Estimated by a model fitted to DFT

At the estimated r2SCAN+rVV10 level, the W(110)/NaTaO3(001) interface (remark: this method failed a lab check: a work of adhesion's change between two substrates) shows a W_sep of 1.84 J m-2.
According to estimated r2SCAN+rVV10, a film of tetragonal SrGa4(112) on trigonal Ti3O(0001) has a W_sep of 2.76 J m-2.
According to estimated r2SCAN+rVV10, a film of monoclinic NbSb2(10-1) on tetragonal CoPt(100) has a W_sep of 3.03 J m-2.
According to estimated r2SCAN+rVV10, Fd-3m C(100) on I4/mcm TlInTe2(110) has a W_sep of 1.71 J m-2.
According to estimated r2SCAN+rVV10, a film of fcc Pt(111) on tetragonal BiOI(001) (remark: this method failed a lab check: work of separation) has a W_sep of 0.61 J m-2.
According to estimated r2SCAN+rVV10, a film of tetragonal InBi(102) on tetragonal NbPd3(101) has a W_sep of 2.75 J m-2.
At the estimated r2SCAN+rVV10 level, a film of cubic ZrMo2(110) on α-W(110) shows a W_sep of 5.26 J m-2.
According to estimated r2SCAN+rVV10, Im-3m Cs(110) on F-43m GaN(110) (remark: this method failed a lab check: work of separation) has a W_sep of 0.86 J m-2.
According to estimated r2SCAN+rVV10, a film of skutterudite CoSb3(110) on cubic BN(110) has a W_sep of 0.92 J m-2.
According to estimated r2SCAN+rVV10, R-3m Y2C(0001) on Fm-3m CsH(100) (remark: this method failed a lab check: work of separation) has a W_sep of 0.99 J m-2.
At the estimated r2SCAN+rVV10 level, a film of tetragonal CuBSe2(110) on ferroelectric orthorhombic HfO2(110) shows a W_sep of 1.06 J m-2.
According to estimated r2SCAN+rVV10, a film of cubic Nb3Pt(110) on β-Ta2N(10-10) has a W_sep of 4.71 J m-2.
At the estimated r2SCAN+rVV10 level, a film of hexagonal WC(10-10) on tetragonal ZnF2(100) (remark: this method failed a lab check: work of separation) shows a W_sep of 0.54 J m-2.
At the estimated r2SCAN+rVV10 level, the K(110)/BeO(11−20) interface (remark: this method failed a lab check: a work of adhesion's change between two substrates) shows a W_sep of 0.4 J m-2.
At the estimated r2SCAN+rVV10 level, a film of fcc Au(100) on cubic Y3Al5O12(110) (remark: this method failed a lab check: work of separation) shows a W_sep of 1.2 J m-2.
According to estimated r2SCAN+rVV10, a film of cubic AlSb(110) on orthorhombic Sr2SnS4(100) has a W_sep of 0.56 J m-2.
At the estimated r2SCAN+rVV10 level, a film of tetragonal NbP(101) on orthorhombic Nb2B3(010) shows a W_sep of 3.79 J m-2.
According to estimated r2SCAN+rVV10, a film of hexagonal Ru(10-10) on tetragonal Co2B(110) has a W_sep of 4.98 J m-2.
According to estimated r2SCAN+rVV10, a film of cubic ZrIr3(110) on TaN(10-11) [P-62m] has a W_sep of 4.13 J m-2.
At the estimated r2SCAN+rVV10 level, a film of monoclinic As2Se3(010) on B1 KI(110) shows a W_sep of 0.23 J m-2.
According to estimated r2SCAN+rVV10, P-6m2 WN(10-10) on P63/mmc Tl(10-10) has a W_sep of 0.91 J m-2.
At the estimated r2SCAN+rVV10 level, a film of cubic Ba3SnO(110) on tetragonal Zr5Te4(100) shows a W_sep of 0.55 J m-2.
According to estimated r2SCAN+rVV10, a film of hexagonal Sc5Ge3(10-10) on cubic Rb2SnCl6(110) (remark: this method failed a lab check: work of separation) has a W_sep of 2 J m-2.
According to estimated r2SCAN+rVV10, I4/mmm In(101) on Aem2 Bi2TeO5(100) (remark: this method failed a lab check: work of separation) has a W_sep of 0.51 J m-2.
At the estimated r2SCAN+rVV10 level, a film of hexagonal Re(10-10) on rhombohedral KNdS2(10-14) (remark: this method failed a lab check: work of separation) shows a W_sep of 1.66 J m-2.
At the estimated r2SCAN+rVV10 level, I4/mmm Ca4P2O(001) on R-3m YOF(0001) shows a W_sep of 0.52 J m-2.
According to estimated r2SCAN+rVV10, a film of rock-salt PaAs(100) on tetragonal BaNb4O6(001) has a W_sep of 2.28 J m-2.
According to estimated r2SCAN+rVV10, P6/mmm SrAg5(10-10) on P4/mmm CuAu(001) has a W_sep of 2.5 J m-2.
According to estimated r2SCAN+rVV10, a film of hexagonal SrPd5(10-10) on tetragonal WSi2(001) has a W_sep of 4.19 J m-2.
At the estimated r2SCAN+rVV10 level, a film of β-MoTe2(001) on cubic ZrIr3(110) shows a W_sep of 2.05 J m-2.
According to estimated r2SCAN+rVV10, Fm-3m SrF2(111) on R-3m Cs2O(0001) has a W_sep of 0.27 J m-2.
At the estimated r2SCAN+rVV10 level, a film of δ-Ni2Si(100) on orthorhombic K2S3(010) (remark: this method failed a lab check: work of separation) shows a W_sep of 1.91 J m-2.